Estimates for ideal, clean interfaces

F-43m BAs(111)A on I41/amd ScPO4(100) / ML-predicted r2SCAN+rVV10 / ideal work of separation 0.6 J m-2
ZnWO$_{4}$(010)/CdAs$_{2}$O$_{6}$(10-10) stack / ML-predicted r2SCAN+rVV10 / ideal work of separation 0.8 J m-2
SrCO$_{3}$(100)/InF$_{3}$(0001) stack / ML-predicted r2SCAN+rVV10 / ideal work of separation 0.8 J m-2
R-3m Cs2O(0001) on Cmc21 Si2N2O(100) / ML-predicted r2SCAN+rVV10 / ideal work of separation 1.1 J m-2
P63/mmc Re(10-10) on Pnma SrZnO2(001) / ML-predicted r2SCAN+rVV10 (remark: this method failed a lab check: work of separation) / ideal work of separation 1.9 J m-2
ZrAl$_{3}$(001)/TlBr(110) stack / ML-predicted r2SCAN+rVV10 (remark: this method failed a lab check: work of separation) / ideal work of separation 0.6 J m-2
TiTe$_{2}$(0001)/Sr$_{4}$As$_{2}$O(101) stack / ML-predicted r2SCAN+rVV10 (remark: this method failed a lab check: work of separation) / ideal work of separation 0.6 J m-2
MgSe(100)/Sr$_{3}$P$_{4}$(110) stack / ML-predicted r2SCAN+rVV10 / ideal work of separation 0.5 J m-2